Machine-learning estimates, not calculations

zinc-blende InP, complex of an O_P substitution and Re on the In site; surrogate HSE06 (remark: shallow levels aren't counted); transition level below conduction band (+1/0): 0.25 eV
wurtzite AlN, vacancy of N next to a vacancy of N; ML-estimated HSE06 (remark: shallow levels aren't counted); transition level below conduction band (0/-1): 1.04 eV